Approximate values from a learned model for known or invented materials (not calculations):

ML-r²SCAN+rVV10 with HSE06 band edges run on BaTiO3 (110) (P4mm)/Rb2S (110) (Fm-3m) stack finished: VBO (BaTiO3 relative to Rb2S) = -1.41 eV
ML-r²SCAN+rVV10 with HSE06 band edges run on Pnma NdGaO3(001) on I-42d CuInS2(110) (remark: 4f levels left out) finished: VBO (NdGaO3 relative to CuInS2) = -2.46 eV
ML-r²SCAN+rVV10 with HSE06 band edges run on ScVO4 (110) (I41/amd)/SrAl4O7 (100) (C2/c) stack finished: VBO (ScVO4 relative to SrAl4O7) = -1.06 eV
ML-r²SCAN+rVV10 with HSE06 band edges run on CdTe (110) (F-43m)/SrAu2O4 (110) (I41/a) stack finished: VBO (CdTe relative to SrAu2O4) = 1.30 eV
ML-r²SCAN+rVV10 with HSE06 band edges run on SrSb2O6 (10-12) (P-31m)/BaTiO3 (110) (P4mm) stack finished: VBO (SrSb2O6 relative to BaTiO3) = -1.18 eV
ML-r²SCAN+rVV10 with HSE06 band edges run on P3121 BeF2(10-10) on P42/mnm TiO2(101) finished: VBO (BeF2 relative to TiO2) = -3.61 eV
ML-r²SCAN+rVV10 with HSE06 band edges run on Pm-3m K3AuO(110) on Fm-3m ZrO2(110) finished: VBO (K3AuO relative to ZrO2) = 1.04 eV
ML-r²SCAN+rVV10 with HSE06 band edges run on ZnFe2O4 (100) (Fd-3m)/Ru (111) (Fd-3m) stack finished: VBO (ZnFe2O4 relative to Ru) = -0.66 eV
ML-r²SCAN+rVV10 with HSE06 band edges run on ZnCl2 (110) (Pna21)/BaO (100) (Fm-3m) stack, lattice match 2 finished: VBO (ZnCl2 relative to BaO) = -2.87 eV
ML-r²SCAN+rVV10 with HSE06 band edges run on P21/c SrNb2O6(010) on I4/mmm Bi2O2Se(103) finished: VBO (SrNb2O6 relative to Bi2O2Se) = -2.22 eV
ML-r²SCAN+rVV10 with HSE06 band edges run on Imma MgB7(011) on Fm-3m MnS(100) finished: VBO (MgB7 relative to MnS) = 0.50 eV
ML-r²SCAN+rVV10 with HSE06 band edges run on F-43m AlAs(110) on R-3c Al6Ge5(10-11) finished: VBO (AlAs relative to Al6Ge5) = -0.91 eV
ML-r²SCAN+rVV10 with HSE06 band edges run on Fm-3m NaCl(110) on P-3m1 Sm2O2Se(01-11) (remark: 4f levels left out) finished: VBO (NaCl relative to Sm2O2Se) = -2.97 eV
ML-r²SCAN+rVV10 with HSE06 band edges run on F-43m CdSe(100) on I41/amd TiO2(112) finished: VBO (CdSe relative to TiO2) = 2.73 eV
ML-r²SCAN+rVV10 with HSE06 band edges run on LiCoO2 (10-14) (R-3m)/CuGaS2 (101) (I-42d) stack finished: VBO (LiCoO2 relative to CuGaS2) = -1.29 eV
ML-r²SCAN+rVV10 with HSE06 band edges run on LiF (100) (Fm-3m)/CdCN2 (11-20) (R-3m) stack finished: VBO (LiF relative to CdCN2) = -4.17 eV
ML-r²SCAN+rVV10 with HSE06 band edges run on Sr2Si (100) (Pnma)/AlAs (110) (F-43m) stack finished: VBO (Sr2Si relative to AlAs) = 0.96 eV
ML-r²SCAN+rVV10 with HSE06 band edges run on La2Hf2O7 (110) (Fd-3m)/CuAlTe2 (110) (I-42d) stack finished: VBO (La2Hf2O7 relative to CuAlTe2) = -2.75 eV
ML-r²SCAN+rVV10 with HSE06 band edges run on Ga2AsP (100) (P-4m2) [zincblende (110)]/ZrSiO4 (100) (I41/amd) stack finished: VBO (Ga2AsP relative to ZrSiO4) = 4.05 eV
ML-r²SCAN+rVV10 with HSE06 band edges run on MgF2 (100) (P42/mnm)/ZrOS (110) (P213) stack finished: VBO (MgF2 relative to ZrOS) = -4.61 eV
ML-r²SCAN+rVV10 with HSE06 band edges run on F-43m GaN(110) on Pnma SrTa2O6(100) finished: VBO (GaN relative to SrTa2O6) = 2.48 eV
ML-r²SCAN+rVV10 with HSE06 band edges run on I41/a SrWO4(101) on P-3m1 HfS2(0001) finished: VBO (SrWO4 relative to HfS2) = -0.01 eV
ML-r²SCAN+rVV10 with HSE06 band edges run on Cmcm SnSe(010) on Fm-3m CsF(100), fit 2 finished: VBO (SnSe relative to CsF) = 3.18 eV
ML-r²SCAN+rVV10 with HSE06 band edges run on CaTe (100) (Fm-3m)/MgSb2O6 (100) (P42/mnm) stack finished: VBO (CaTe relative to MgSb2O6) = 3.11 eV